Compound, Space group, System, Method, Remark, Result
a-As53Se34Te13, -, -, ML-r2SCAN+rVV10, a learned potential made the glass, E_form 0.04 eV/atom
ThCeO4, P-3m1, -, ML-r2SCANh, -, high-frequency dielectric constant ε∞ 5.32
crystalline Zr3Ru on amorphous Al2O3, -, -, ML-r2SCAN, a learned potential made the glass, unrelaxed W_sep 3.84 J/m²
Ta2Ni contact to Cd2SeTe(110), -, -, ML-r2SCAN with HSE06 band edges, this method failed a lab check, n-type barrier height -0.29 eV
Ge3Pd4Pt2O12, Imma, -, ML-r2SCAN+U, -, predicted band-gap energy 0.18 eV
α-Co2Si(001) contact on orthorhombic MgGeN2(010), -, -, ML-r2SCAN+rVV10 with HSE06 band edges, this method failed a lab check, n-type barrier height 1.76 eV
interface of SrSnO3 with SrZrO3 on a (001) SrZr0.25Hf0.75O3 substrate, -, -, an ML model of a dielectric-dependent hybrid + spin-orbit coupling, this method failed a lab check, conduction-band edge of SrZrO3 above that of SrSnO3 1.94 eV
Mo2C(110) (ζ-Fe2N structure)/La(001) interface, -, -, ML-r2SCAN+rVV10, this method failed a lab check, work of separation 3.27 J/m²
HfLaO4, C2/c, "point defect V_La⁰, La-rich conditions", ML-r2SCAN, -, ΔEf 14.06 eV
Be2ScCSb, Cmcm, -, ML-HSE06, -, predicted band-gap energy 0.00 eV
In3BiS6, P21/m, "point defect Bi_In, growth conditions giving the lowest defect formation energy", ML-r2SCAN+rVV10 with HSE06 band edges, further charges may be stable, defect formation energy E^f for a mid-gap Fermi level 0.26 eV
Hf on c-BN(001), -, -, ML-r2SCAN with HSE06 band edges, this method failed a lab check, n-type barrier height 3.15 eV
Nb3Au2 contact to CdS(0001), -, -, ML-r2SCAN with HSE06 band edges, this method failed a lab check, n-type barrier height -0.13 eV
Sc3PSe2, P-3m1, -, ML-r2SCAN+rVV10, -, bulk modulus B 95 GPa
V2Ba2O7, P-1, temp. 300 K, ML-r2SCAN, -, isotopically pure lattice thermal conductivity 1.11 W m⁻¹ K⁻¹
hexagonal AuSn(10-10) grown on cubic ZnSe(110), -, -, ML-r2SCAN+rVV10, this method failed a lab check, work of separation 0.51 J/m²